Estimates, from a fitted model

# ML-estimated Debye temperature [kelvin]; ML-estimated energy of formation [eV per atom]; ML-estimated thermal conductivity λ [W m⁻¹ K⁻¹]; ML-estimated linear coefficient of thermal expansion [ppm/K]; ML-estimated volume per atom [Å^3]
Ir0.58Hf0.324Zr0.036Se2 200, -0.76, 4.3, 10.4, 22
PrGaSb2 240, -0.78, 11, 13.9, 27
YBaNiO4 370, -2.72, 2.2, 12.0, 13.4
HfGe2Sb4 230, -0.27, 2.7, 12.5, 25
Li0.4Au1.6Si2Tb 290, -0.65, 23, 12.9, 18.0
K0.9Rb0.1I 130, -1.69, 1.6, 41.3, 45
Mn3BIr (P213) 460, -0.25, 12, 10.4, 11.6
Ba0.59Sr0.41Pb3 130, -0.45, 11, 21.6, 32